Surrogate-model predictions

a cubic MgPd(110)/cubic ZrN(100) junction was studied in ML-predicted r2SCAN+rVV10, where its work per unit area to separate the interface into two free surfaces equals 1.83 J/m2.
an orthorhombic CuSe₂(010)/cubic V₃Sb(100) junction was studied in ML-predicted r2SCAN+rVV10, where its work per unit area to separate the interface into two free surfaces equals 2.82 J/m2.
Within ML-predicted r2SCAN+rVV10, a cubic Au(111)/orthorhombic Sr₂SnS₄(100) junction (remark: this method failed a lab check: work of separation) is found to have a work per unit area to separate the interface into two free surfaces of 0.59 J/m2.
a cubic LaPd₃(110)/cubic LaPb₃(110) junction was studied in ML-predicted r2SCAN+rVV10, where its work per unit area to separate the interface into two free surfaces equals 2.31 J/m2.
the AgMg(110)–Re-ended ReB₂(0001) interface was studied in ML-predicted r2SCAN+rVV10 (remark: this method has passed no lab check, and failed one on pairs that react), where its reversible work per unit area to separate the interface into two free surfaces equals 3.29 J/m2.
I4mm Pb2ZrTiO6(100) [perovskite (110)] on Pnma CaZrO3(001) was studied in ML-predicted r2SCAN+rVV10, where its work per unit area to separate the interface into two free surfaces equals 2.36 J/m2.
Within ML-predicted r2SCAN+rVV10, Fm-3m PrH2(110) on Fm-3m TiC(100) is found to have a work per unit area to separate the interface into two free surfaces of 1.6 J/m2.
R-3c RhF3(01-12) on C2/m MgV2O6(001) was studied in ML-predicted r2SCAN+rVV10, where its work per unit area to separate the interface into two free surfaces equals 0.83 J/m2.
the Os(0001)–Zr-ended SrZrO₃(101) interface was studied in ML-predicted r2SCAN+rVV10 (remark: this method failed a lab check: a work of adhesion's change between two substrates), where its reversible work per unit area to separate the interface into two free surfaces equals 1.57 J/m2.
Within ML-predicted r2SCAN+rVV10, an orthorhombic CdP₂(100)/cubic SrS(100) junction is found to have a work per unit area to separate the interface into two free surfaces of 0.47 J/m2.
Within ML-predicted r2SCAN+rVV10, a tetragonal MoO₂(001)/W(110) (Pm-3n) junction is found to have a work per unit area to separate the interface into two free surfaces of 3.52 J/m2.
I-42m Cu2CdSnTe4(001) on F-43m BP(100) was studied in ML-predicted r2SCAN+rVV10, where its work per unit area to separate the interface into two free surfaces equals 1.08 J/m2.
R-3m MgB9N(0001) on P63mc BeO(0001)A was studied in ML-predicted r2SCAN+rVV10, where its work per unit area to separate the interface into two free surfaces equals 2.94 J/m2.
a rhombohedral PrAlO₃(01-12)/monoclinic ZrSe₃(001) junction was studied in ML-predicted r2SCAN+rVV10, where its work per unit area to separate the interface into two free surfaces equals 0.71 J/m2.
a rhombohedral NaHoS₂(10-14)/cubic Li₂Te(111) junction was studied in ML-predicted r2SCAN+rVV10, where its work per unit area to separate the interface into two free surfaces equals 0.56 J/m2.
Within ML-predicted r2SCAN+rVV10, Cmcm YGe(010) on Cmcm KCuO2(010) (remark: this method failed a lab check: work of separation) is found to have a work per unit area to separate the interface into two free surfaces of 2.55 J/m2.
Within ML-predicted r2SCAN+rVV10, an orthorhombic PtSi(100)/hexagonal Ti₂AlC(0001) junction is found to have a work per unit area to separate the interface into two free surfaces of 4.44 J/m2.
Within ML-predicted r2SCAN+rVV10, the Rh(111)–PbO(001) interface (remark: this method failed a lab check: a work of adhesion's change between two substrates) is found to have a reversible work per unit area to separate the interface into two free surfaces of 1.26 J/m2.
a rhombohedral GeTe(11-20)/rhombohedral AlF₃(10-14) junction was studied in ML-predicted r2SCAN+rVV10, where its work per unit area to separate the interface into two free surfaces equals 0.37 J/m2.
a cubic ZrRh₃(100)/rhombohedral Pd₂₀Te₇(01-12) junction was studied in ML-predicted r2SCAN+rVV10, where its work per unit area to separate the interface into two free surfaces equals 3.54 J/m2.
Within ML-predicted r2SCAN+rVV10, a rhombohedral PtCoO₂(01-12)/cubic Mo₃Ga(110) junction is found to have a work per unit area to separate the interface into two free surfaces of 3.24 J/m2.
Within ML-predicted r2SCAN+rVV10, a cubic Ni₃Ge(110)/monoclinic Ba₃As₁₄(010) junction (remark: this method failed a lab check: work of separation) is found to have a work per unit area to separate the interface into two free surfaces of 2.6 J/m2.
a trigonal MgCl₂(0001)/rhombohedral Ba₃V₂O₈(0001) junction was studied in ML-predicted r2SCAN+rVV10, where its work per unit area to separate the interface into two free surfaces equals 0.23 J/m2.
Cmce CoGe2(110) on P21/c TlAsS2(001) was studied in ML-predicted r2SCAN+rVV10 (remark: this method failed a lab check: work of separation), where its work per unit area to separate the interface into two free surfaces equals 1.36 J/m2.